To the reader: each result here is what a machine-learned model estimates the named functional would give, not a calculation or measurement. Some random noise has been added.

If ML-estimated HSE06 is used for the complex formed by a Be atom occupying an In lattice site and Cl in an interstitial position (Be_{In}–Cl_{i}) in CuAu-type GaInAs2 (an ordered alloy), the resulting binding energy (positive if they attract) (between neutral defects) is 0.66 eV.
ML-estimated HSE06 predicts the pairwise binding energy for chromium occupying one W site with an added hydrogen atom on top of the layer as its nearest neighbour in 1L WS₂ (remark: all defects neutral) to be about 1.5 eV.
The ML-estimated HSE06 binding energy (positive if they attract) (between neutral defects) for F<sub>i</sub>–As<sub>O</sub> in α-SnO is 0.2 eV.
This section concerns a complex of a Mg substitutional and an O substitutional in diamond-cubic Ge, whose binding energy (positive = bound) for neutral pair from neutral constituents in ML-estimated HSE06 is 3.0 eV.
Applied to a Hf–W defect pair (Hf_Ge–W_Ge) in germanium, ML-estimated HSE06 gives the binding energy E_b for neutral defects (energy released on pairing) as 1.69 eV.
The impurity-modified work of separation obtained with ML-estimated r2SCAN+rVV10 for the In (101)/ruthenium diboride-structured RuB₂ (210) interface with hydrogen at a dose of 2.6e14 cm^-2 (remark: this method has passed no lab check, and failed one on pairs that react) is about 1.7 J/m2.
This section concerns Br on N's site next to interstitial vanadium in h-BN (P63/mmc), whose association energy (neutral defects, positive means attraction) in ML-estimated HSE06 is 1.90 eV.
With ML-estimated HSE06, the overall binding energy for a vacancy with one Al and two Be on neighbouring lattice sites in diamond cubic Si (Fd-3m) (remark: all defects neutral) is about 4.7 eV.
With exchange and correlation described by ML-estimated r2SCAN, the interfacial work of separation for NiAl (110)/VSi-terminated A15-structured V₃Si (001) with 3.8e14 fluorine atoms per square centimetre between film and substrate (remark: not checked against measurements) is 1.26 J/m2.
Checked the ML-estimated r2SCAN solute segregation energy (energy with the dopant at its preferred interface site less that with it in the semiconductor) for the Ho₀.₇Si₀.₃O₁.₄₁N₀.₁₆/Ge (001) interface with one copper atom in an interstitial position (remark: an idealized interface; a learned potential made the glass) and got about -1.64 eV.
Method: ML-estimated r2SCAN+rVV10; property: film-substrate work of separation (including relaxation, with the impurity remaining on the surface where it is more stable); structure: Mo (110) deposited over a sheet density of 7.6e14 nitrogen atoms per cm² on bixbyite-structured Y₂O₃ (110) (remark: this method failed a lab check: a work of adhesion's change between two substrates); value: 1.5 J/m2.
